Estimates, from a fitted model

For each compound: ML-estimated E_g [eV]; ML-estimated volume modulus [GPa]
Al<sub>3</sub>Li<sub>4</sub>P<sub>3</sub>Br<sub>2</sub>O<sub>13</sub>, 7.00, 63
BiSBr<sub>0.4</sub>Cl<sub>0.6</sub>, 1.85, 29.3
RbIn(GeSe3)2, 2.16, 21.4
SrIn<sub>2</sub>P<sub>4</sub>O<sub>14</sub>, 4.35, 66
Pr<sub>6</sub>Ca<sub>10</sub>Ge<sub>16</sub>O<sub>51</sub>, 4.76, 112
SnCdSrS<sub>4</sub>, 2.63, 37.7
CPN3, 4.94, 34.3
K<sub>2</sub>CaV<sub>3.97</sub>As<sub>0.03</sub>O<sub>12</sub>, 2.83, 42.3
MgRb<sub>2</sub>Ge<sub>3</sub>Se<sub>8</sub>, 2.15, 19.7
Rb3Li4Nd7O14, 4.94, 83
Cu<sub>2</sub>MgGe<sub>2</sub>O<sub>7</sub>, 2.97, 106
SrSe<sub>3</sub>, 1.55, 37.0
K<sub>0.9</sub>Na<sub>0.1</sub>LuTe<sub>2</sub>, 2.41, 30.5
MgNi2F6, 6.27, 105
Tl<sub>9</sub>Gd<sub>0.84</sub>Tb<sub>0.16</sub>Te<sub>6</sub>, 0.52, 30.9
NbCu<sub>2.82</sub>Tl<sub>0.18</sub>Se<sub>4</sub>, 2.13, 34.5
K<sub>3</sub>Ag<sub>9</sub>P<sub>4</sub>S<sub>16</sub>, 2.70, 38.3
SrCsSbTe<sub>4</sub>, 0.97, 15.2
KAlTi<sub>0.1</sub>Si<sub>0.9</sub>O<sub>4</sub>, 6.10, 59
Sr3Cu5O8, 1.04, 90
ZnH<sub>2</sub>, 4.64, 23.2
RbH<sub>4</sub>Si<sub>2.1</sub>C<sub>0.9</sub>S<sub>3</sub>N<sub>3</sub>O, 4.40, 16.4
BiFeS [P2<sub>1</sub>/c], 0.12, 75
Al3TeBO9, 5.21, 156